| crystal | symmetry | functional | plasma frequency [eV] |
|---|---|---|---|
| NiZnSn | F-43m | ML-r²SCAN | 8.0 |
| RhSi | P213 | ML-r²SCAN | 1.4 |